Surrogate-model predictions

A nearest-neighbor pair of a sodium interstitial and zinc on the tin site in rutile SnO2 was studied in estimated HSE06 (remark: shallow levels aren't counted), where its ε(0/-1) referenced to the valence band edge equals 0.82 eV. Sc on the Zr sublattice directly beside Ga occupying one O site in monoclinic ZrO2 [P21/c] was studied in surrogate HSE06 (remark: shallow levels aren't counted), where its thermodynamic -1/-2 level above the valence band equals 3.52 eV. Within ML-predicted HSE06, Se on Si's site next to interstitial Cr in 4H-SiC (remark: shallow levels aren't counted) is found to have a transition level above valence band (+1/0) of 2.37 eV. Within surrogate HSE06, the nearest-neighbour pair of a single P atom replacing O and a single Ba atom replacing Hf in baddeleyite-type HfO2 (remark: shallow levels aren't counted) is found to have a transition level for -1/-3 relative to the VBM of 3.42 eV. Within surrogate HSE06, a complex of P occupying one C site and O at an interstitial site at nearest-neighbour separation in C [Fd-3m] (remark: shallow levels aren't counted) is found to have a ε(+1/-1) referenced to the valence band edge of 2.57 eV. Substitutional Be on the O sublattice next to C on the O site in wurtzite BeO [P63mc] was studied in estimated HSE06 (remark: shallow levels aren't counted), where its ε(-5/-6) above the valence band maximum equals 9.04 eV. Fe at an Al site beside B replacing an Al atom in wurtzite AlN was studied in ML-estimated HSE06 (remark: shallow levels aren't counted), where its transition level above valence band (0/-1) equals 3.3 eV. Within surrogate HSE06, a nearest-neighbor pair of lutetium replacing a zirconium atom and barium at a hafnium site in HfZrO4 [Pc] (an ordered alloy) (remark: shallow levels aren't counted) is found to have a (+1/0) level measured from the valence band maximum of 0.66 eV. Within ML-HSE06, a nearest-neighbor pair of a vacancy on the silicon site and zinc at a silicon site in α-quartz SiO2 (remark: shallow levels aren't counted) is found to have a -1/-2 level relative to the VBM of 3.35 eV. An interstitial Cl atom and Zn on the Si sublattice side by side in diamond cubic Si [Fd-3m] was studied in ML-HSE06 (remark: shallow levels aren't counted), where its E(0/-1) − E_VBM equals 0.48 eV. A Pd_Ge substitution beside B in place of one Ge atom in zinc-blende SiGe [F-43m] (an ordered alloy) was studied in surrogate HSE06 (remark: shallow levels aren't counted), where its -1/-2 ionization level above the VBM equals 0.84 eV. Re replacing a B atom next to a Li atom at an interstitial site in cubic BN was studied in ML-estimated HSE06 (remark: shallow levels aren't counted), where its transition level for 0/-1 relative to the VBM equals 5.11 eV.